Estimates for ideal, clean interfaces

film of antifluorite Ir2P(110) on tetragonal CuGaSe2(110) by ML-estimated r2SCAN+rVV10 (remark: this method failed a lab check: work of separation) → ideal work of separation 1.8 J m⁻²
film of TaN(10-10) [P-6m2] on orthorhombic LaAsTe(100) by ML-estimated r2SCAN+rVV10 (remark: this method failed a lab check: work of separation) → ideal work of separation 0.9 J m⁻²
TiN(001) coating on BaSO4(100) (baryte type) by ML-estimated r2SCAN+rVV10 (remark: this method failed a lab check: a work of adhesion's change between two substrates) → ideal work of separation 0.8 J m⁻²
Pm-3m ZrRu(110) on Pnma BaCl2(001) by ML-estimated r2SCAN+rVV10 (remark: this method failed a lab check: work of separation) → ideal work of separation 0.9 J m⁻²
Pnma ZrGe(010) on P4/mmm TaRu(101) by ML-estimated r2SCAN+rVV10 → ideal work of separation 3.5 J m⁻²
film of tetragonal Bi2O2Te(103) on rhombohedral KErTe2(0001) by ML-estimated r2SCAN+rVV10 → ideal work of separation 0.3 J m⁻²
film of tetragonal FePd(101) on bct In(101) by ML-estimated r2SCAN+rVV10 → ideal work of separation 2.4 J m⁻²
film of hexagonal Tm(10-10) on rhombohedral NaInS2(10-14) by ML-estimated r2SCAN+rVV10 (remark: this method failed a lab check: work of separation) → ideal work of separation 2.1 J m⁻²
film of cubic TiN(100) on rhombohedral Sr2NI(11-20) by ML-estimated r2SCAN+rVV10 (remark: this method failed a lab check: work of separation) → ideal work of separation 0.6 J m⁻²
film of tetragonal PbClF(001) on cubic InP(110) by ML-estimated r2SCAN+rVV10 → ideal work of separation 0.4 J m⁻²
film of bct In(110) on tetragonal CaMoO4(101) by ML-estimated r2SCAN+rVV10 (remark: this method failed a lab check: work of separation) → ideal work of separation 0.5 J m⁻²
film of orthorhombic Pt2Ge3(201) on cubic PtAl(100) by ML-estimated r2SCAN+rVV10 → ideal work of separation 2.3 J m⁻²
Pm-3m ZrRh3(100) on P42/mnm MgF2(100) by ML-estimated r2SCAN+rVV10 (remark: this method failed a lab check: work of separation) → ideal work of separation 0.8 J m⁻²
Fm-3m Pb(110) on P63/mmc BN(0001) by ML-estimated r2SCAN+rVV10 (remark: this method failed a lab check: work of separation) → ideal work of separation 0.3 J m⁻²
film of cubic YSb(100) on cubic CuI(100) by ML-estimated r2SCAN+rVV10 (remark: this method failed a lab check: work of separation) → ideal work of separation 0.9 J m⁻²
film of tetragonal Mn2Au(001) on monoclinic HgCdO2(100) by ML-estimated r2SCAN+rVV10 (remark: this method failed a lab check: work of separation) → ideal work of separation 3.1 J m⁻²
film of orthorhombic NiGe(101) on trigonal Sm2O2S(0001) by ML-estimated r2SCAN+rVV10 (remark: this method failed a lab check: work of separation) → ideal work of separation 1.2 J m⁻²
film of orthorhombic Sc2Te3(001) on rhombohedral KYS2(0001) by ML-estimated r2SCAN+rVV10 → ideal work of separation 0.3 J m⁻²
R-3m Sb2Te2Se(0001) on F-43m InP(111)A by ML-estimated r2SCAN+rVV10 → ideal work of separation 0.3 J m⁻²
Ba(110) coating on ZnWO4(010) (wolframite type) by ML-estimated r2SCAN+rVV10 (remark: this method failed a lab check: a work of adhesion's change between two substrates) → ideal work of separation 1.5 J m⁻²
film of D03 Fe3Si(110) on FeSi-type PdGa(110) by ML-estimated r2SCAN+rVV10 → ideal work of separation 2.9 J m⁻²
film of CsCl-type VTc(111) on pyrochlore Bi2Ru2O7(111) by ML-estimated r2SCAN+rVV10 → ideal work of separation 3.8 J m⁻²
film of body-centered cubic Li(110) on Td-TaIrTe4(001) by ML-estimated r2SCAN+rVV10 → ideal work of separation 1.2 J m⁻²
Pt(111) coating on CaO(110) (rock salt type) by ML-estimated r2SCAN+rVV10 (remark: this method failed a lab check: a work of adhesion's change between two substrates) → ideal work of separation 1.9 J m⁻²